Surrogate-model predictions

crystal	functional	remark	work of separation [J/m²]
BP(110)/LaN(100) stack	surrogate r2SCAN+rVV10	-	0.9
V₃Sb(110)/MgTe₂(100) stack	surrogate r2SCAN+rVV10	this method failed a lab check: work of separation	3
Al(111)/Ca₃Ti₂O₇(110) stack	surrogate r2SCAN+rVV10	this method failed a lab check: work of separation	1
P4/mbm Hf3Ge2(100) on Pm-3m TiRu(111)	surrogate r2SCAN+rVV10	-	4.5
TiN(001) deposited on O-ended PtCoO₂(0001)	surrogate r2SCAN+rVV10	this method has passed no lab check, and failed one on pairs that react	3.5
Ti₂O(01-11)/Li(110) stack	surrogate r2SCAN+rVV10	-	1.5
Pm-3m ZrRu(100) on P63mc CdS(11-20)	surrogate r2SCAN+rVV10	this method failed a lab check: work of separation	2.5
Ru(0001)/TeO₃(01-12) stack	surrogate r2SCAN+rVV10	this method failed a lab check: work of separation	3.8